formula  space group  case  theory  remark  result
a-AlPON (36.1 at.% Al, 6.9 at.% P, 28.5 at.% O and 28.5 at.% N)  -  -  ML-r²SCAN+rVV10  a learned potential made the glass  density 3.1 g/cm³
Mn3GaGe7Ru21  I4/mmm, #139  -  ML-r²SCAN  -  energy of formation -0.1 eV per atom
Hf2Tl2O5(010) slab  P-1, #2  from the bulk band edges  ML-r²SCAN  -  ionization potential 5.0 eV
Rh2MnSi3  P4/mmm, #123  -  ML-r²SCAN  -  shear modulus 82 GPa
LaPN3  C2/m, #12  -  ML-r²SCAN  -  electronic permittivity by r2SCAN 5.8
PbBON  P21/c, #14  -  ML-r²SCAN  -  hole mass 1.6 m_e
Na5AgP6O18  P1  -  ML-r²SCAN+rVV10  -  predicted band gap 4.0 eV
Li2B(110) slab  Cmcm, #63  -  ML-r²SCAN  -  surface energy 0.5 J/m²
GaP0.1875As0.8125/Al0.5625In0.4375As heterojunction, coherently strained to (001)-oriented GaAs  -  -  ML-HSE06+SOC  this method failed a lab check  electron barrier from the first layer into the second 0.1 eV
stack of two KC3H3O3 monolayers  -  -  ML-r²SCAN+rVV10  this method failed a lab check  work of separation 0.22 J/m²
monolayer BiOBr on Cu(110)  -  -  ML-r²SCAN+rVV10  -  unrelaxed work of separation 0.5 J/m²
WHfBaO6  Pna21, #33  -  ML-r²SCAN, quasi-harmonic to first order  -  mean linear thermal expansion at 300 K by r2SCAN 7 10⁻⁶/K
MgBa2H6(01-12) slab  P-3m1, #164  -  ML-r²SCAN  -  surface energy 0.5 J/m²
Mo  Im-3m, #229  single tungsten impurity atom  ML-r²SCAN  -  heat of solution from its element -0.2 eV
ZrSe5(010) slab  Cmcm, #63  -  ML-r²SCAN+rVV10  -  work function 4.9 eV
amorphous Ge80Ir20 oxide  -  -  ML-r²SCAN  a learned potential made the glass  static dielectric constant 6.7
PdH/ZnO(0001) interface  -  -  ML-r²SCAN with HSE06 band edges  this method failed a lab check  electron barrier 0.6 eV
Mg9Pt2Sr  P6/mmm, #191  -  ML-PBEsol+SOC  -  resistivity at 300 K 18 μΩ cm
H28C28N16ClO4F3  C2/c, #15  -  ML-r²SCAN+rVV10  -  mean electron mass 11 electron masses
PbZrO3/Sr0.5Pb0.5ZrO3 on Sr0.5Pb0.5ZrO3(001)  -  -  an ML model of a dielectric-dependent hybrid+SOC  this method failed a lab check  electron barrier from the first layer into the second 0.9 eV
Ga3Al2Cs6As7  R-3m, #166  -  ML-r²SCAN+rVV10  -  bulk modulus 24 GPa
Ga3Sc5Ra2O2  I4/mmm, #139  -  ML-r²SCAN  -  predicted band gap 0.0 eV
GeCu6Al  P-6m2, #187  -  ML-r²SCAN  -  plasma frequency 6.9 eV
amorphous HfSiO4 with an Al3Au metal gate  -  -  ML-r²SCAN  a learned potential made the glass; this method failed a lab check  effective work function 3.9 eV
a-SiO2/a-HfO2 heterostructure with a ternary oxide interlayer of 75 cation% La and 25 cation% P  -  -  ML-r²SCAN  a learned potential made the glass; this method failed a lab check; the HfO2 is largely crystalline  threshold shift -0.56 V
Eu2TeI2  R-3m  (0001) surface  ML-r²SCAN+rVV10  -  ionization potential 4.4 eV
a-Sn-Te-S-Ga (25 at.% Te, 20 at.% S and 13 at.% Ga, balance Sn)  -  -  ML-r²SCAN+rVV10  a learned potential made the glass  density 5.3 g/cm³
Ta2Zn2Ag2GeO10  Fmmm  neutral Ge vacancy, Ge-rich  ML-r²SCAN  -  defect formation energy 7.6 eV
ErZn12/AlSb(110) interface  -  -  ML-r²SCAN with HSE06 band edges  this method failed a lab check; 4f levels left out  electron barrier 0.9 eV
TaLuO4  P2/c, #13  Zr incorporated on the Lu sublattice (Zr_Lu)  ML-HSE06  further charges may be stable  transition level above valence band (+1/0) 5.0 eV
RhHfSb  F-43m, #216  neutral Sb vacancy (V_Sb), Sb-rich  ML-LDA  -  defect formation energy 5.4 eV
BiSbS2O2  Imm2, #44  -  ML-r²SCAN  -  mean electron mass 0.4 electron masses